{"formula": "Be2I5F", "sg": "#111", "xc": "ML-r²SCANh", "static k value": 5.61}
{"formula": "Si0.40625Ge0.5Sn0.09375/GaAs heterostructure on a (001) Ge substrate", "xc": "ML-HSE06 + spin-orbit coupling", "remark": "this method failed a lab check", "VBM of Si0.40625Ge0.5Sn0.09375 relative to GaAs [eV]": 0.35}
{"formula": "thallium bismuth sulfide", "sg": "#166", "xc": "ML-r²SCAN+rVV10", "hole eff. mass [mₑ]": 0.247}
{"formula": "crystalline Sb3Ta on amorphous HfSiO4", "xc": "ML-r2SCAN", "remark": "a learned potential made the glass", "W_sep (unrelaxed) [J m-2]": 0.28}
{"formula": "Ba6PtTi2O12Br2", "sg": "P4mm", "case": "(115) surface, from the bulk band edges", "xc": "ML-HSE06", "E_vac − E_VBM [eV]": 5.11}
{"formula": "Nb3Sb/Ge(110)", "xc": "ML-r2SCAN", "interfacial energy per unit area (γ_int) [J m-2]": 0.76}
{"formula": "CaBeSeS", "sg": "P3m1", "case": "S vacancy, in the growth that favours it most", "xc": "ML-r²SCAN with HSE06 band edges", "remark": "further charges may be stable", "midgap formation energy [eV]": 1.22}
{"formula": "film of CuAu(101) on TiO2-terminated cubic perovskite-type SrTiO3(001)", "xc": "ML-r²SCAN+rVV10", "remark": "this method failed a lab check", "interface separation energy [J m-2]": 1.01}
{"formula": "La3PrSn4O14", "sg": "#166", "xc": "ML-r²SCAN+U and HSE06", "static k value": 17.3}
{"formula": "RbAlF4(001)/SiO2(100) (P41212) heterostructure", "xc": "ML-r²SCAN+rVV10 with HSE06 band edges", "VBM of RbAlF4 relative to SiO2 [eV]": -0.32}
{"formula": "magnesium sulphide", "sg": "#186", "case": "(11-20) facet, from the bulk band edges", "xc": "ML-r²SCAN+rVV10", "E_vac − E_VBM [eV]": 6.84}
{"formula": "C7H8O", "sg": "#4", "xc": "ML-HSE06", "estimated bandgap [eV]": 4.66}
{"formula": "KCaF3", "sg": "Pm-3m", "xc": "ML-HSE06", "electronic part of the relative permittivity (εel)": 1.93}
{"formula": "Cs6K3AlP4", "sg": "#2", "xc": "ML-r²SCAN and r²SCAN+rVV10", "electronic part of the relative permittivity (εel)": 5.66}
{"formula": "amorphous Hf0.9Be0.1O1.9 on Si", "xc": "ML-r²SCAN with hybrid band edges", "remark": "a learned potential made the glass; this method failed a lab check", "conduction band offset (Hf0.9Be0.1O1.9 relative to Si) [eV]": 1.58}
{"formula": "Pb3Os on amorphous ZrO2", "xc": "ML-r2SCAN", "remark": "a learned potential made the glass; this method failed a lab check", "EWF [eV]": 4.17}
{"formula": "Ni3ZnInGa", "sg": "#187", "xc": "ML-r2SCAN", "intrinsic resistivity at 300 K [micro-ohm cm]": 8.5}
{"formula": "Ti10Ge3Sb3", "sg": "#42", "xc": "ML-r2SCAN", "shear modulus [GPa]": 75}
{"formula": "Co alloyed with Cr (T = 500 K)", "xc": "ML-r2SCAN", "GB segregation free energy [eV]": -0.21}
{"formula": "amorphous Te57Ni31Ge12 oxide", "xc": "ML-r2SCAN", "remark": "a learned potential made the glass", "static relative permittivity": 15.8}
{"formula": "53.6TeO2-34.6WO3-11.7Na2O glass (mol%)", "xc": "ML-r²SCAN+rVV10", "remark": "a learned potential made the glass", "elastic modulus [GPa]": 40.6}
{"formula": "Pm-3m TbHg(100) on Pca21 CoAsS(010)", "xc": "ML-r²SCAN+rVV10", "remark": "this method failed a lab check", "work of separation per unit area [J m-2]": 3.15}
{"formula": "Ge0.8125Si0.1875/Ge0.03125Si0.96875 heterostructure on a (001) Si0.5Ge0.5 substrate", "xc": "ML-HSE06 + spin-orbit coupling", "remark": "this method failed a lab check", "VBM of Si0.1875Ge0.8125 relative to Si0.96875Ge0.03125 [eV]": 0.58}
{"formula": "Mg3Zn2Ga3", "sg": "#63", "xc": "ML-r2SCAN", "shear modulus [GPa]": 28.6}